Machine-learning estimates, not calculations

When the Mo_Si-V_Si pair carrying total charge 0 in SiC (F-43m) (3C) is calculated with ML-HSE06, the diffusion barrier is 5.21 eV.
When the Ga_Al-V_Al pair [-3] in zinc-blende AlAs is calculated with ML-HSE06, the long-range migration barrier is 2.04 eV.
We ran surrogate HSE06 on substitutional Sb on the Ga sublattice paired with an extra, interstitial Co atom in beta-Ga2O3 (C2/m) and found that its binding energy (attraction positive) for Sb_Ga(+2) + Co_i(+1) → Sb_Ga–Co_i(+3) is -0.94 eV.
We ran surrogate HSE06 on substitutional Ge on the Al site as a nearest neighbour of a single Ni interstitial in α-Al2O3 and found that its defect-pair binding energy for Ge_Al(+1) + Ni_i(+1) → Ge_Al–Ni_i(+2) is -0.4 eV.
When Na on Al's site next to a vacancy of N in wurtzite AlN (P63mc) is calculated with surrogate HSE06 (remark: shallow levels aren't counted), the 0/-1 thermodynamic level (from VBM) is 2.2 eV.
When the Mg_Ga substitutional defect in the first coordination shell of the F interstitial in zinc-blende GaAs (F-43m) is calculated with ML-estimated HSE06, the binding energy (positive if they attract) (Mg_Ga(-1) + F_i(-1) → Mg_Ga–F_i(-2)) is 0.01 eV.
We ran ML-predicted HSE06 on Ni at an interstitial site adjacent to an interstitial Li atom in zinc-blende SiGe (an ordered alloy) and found that its pair binding energy (Li_i(+1) + Ni_i(0) → Li_i–Ni_i(+1)) is 0.14 eV.
When arsenic at a hafnium site paired with an extra, interstitial oxygen atom in monoclinic HfO2 (P21/c) is calculated with ML-estimated HSE06, the neutral-state association energy is 1.25 eV.
We ran ML-HSE06 on C occupying one In site paired with Be on the In sublattice at nearest-neighbour distance in bixbyite In2O3 (remark: shallow levels aren't counted) and found that its +2/+1 ionization level above the VBM is 0.88 eV.
We ran ML-estimated HSE06 on a vacancy of Ga next to a vacancy of Zn in InGaZnO4 (P2/m) (an ordered alloy) and found that its E_B (neutral) is 1.2 eV.
When a nearest-neighbor pair of an O atom at an interstitial site and a Fe interstitial in zinc-blende ZnSe is calculated with surrogate HSE06, the defect-pair binding energy for Fe_i(0) + O_i(0) → Fe_i–O_i(0) is 0.33 eV.
We ran ML-predicted HSE06 on O at an interstitial site with a single C atom replacing O as its nearest neighbour in low quartz (SiO2) and found that its binding energy for C_O(0) + O_i(0) → C_O–O_i(0) is 4.55 eV.
We ran surrogate HSE06 on the first-neighbour pair formed by the W_La substitutional defect and Sr occupying one La site in hexagonal La2O3 and found that its energy lowering upon pairing, Sr_La(-1) + W_La(-3) → Sr_La–W_La(-4) is -0.18 eV.
We ran ML-HSE06 on Na on Hf's site next to Sr on Hf's site in Hf0.5Zr0.5O2 in hafnia's polar orthorhombic form, with Hf and Zr in alternate (001) planes (remark: shallow levels aren't counted) and found that its thermodynamic -3/-5 level above the valence band is 2.11 eV.
When a nearest-neighbor pair of Si substituting for O and a Nb atom occupying a Ce site in fluorite CeO2 is calculated with surrogate HSE06 (remark: shallow levels aren't counted), the ε(+7/+5) referenced to the valence band edge is 1.53 eV.
When Zn substituting for Ga as a nearest neighbour of As occupying one Ga site in wurtzite GaN is calculated with ML-estimated HSE06, the pair binding energy (As_Ga(0) + Zn_Ga(-1) → As_Ga–Zn_Ga(-1)) is 0.17 eV.